Estimates for ideal, clean interfaces

| Formula | Functional | Remark | Work of separation (WoS) [J/m^2] |
|---|---|---|---|
| aluminum(001) on top of N-terminated ditantalum nitride (0001) | estimated r²SCAN+rVV10 | this method has passed no lab check, and failed one on pairs that react | 2.28 |